Formula & Space group & Case & Method & Remark & Result \\
\hline
Al2Au3Pt & P-3m1, no. 164 & (01-14) face & ML-r²SCAN & - & work function 4.9 eV \\
LaMg2VN4 & P3121 & - & ML-r²SCAN & - & electron effective mass 2.1 mₑ \\
PbPo2SeSn2 & I4/mmm, no. 139 & - & ML-r2SCAN+rVV10 & - & incompressibility 47 GPa \\
GaAs0.125Sb0.875/In0.5Al0.5As0.125P0.875 on In0.4375Ga0.5625As(001) & - & - & ML-HSE06+SOC & this method failed a lab check & valence band offset of GaAs0.125Sb0.875 with respect to In0.5Al0.5As0.125P0.875 1.4 eV \\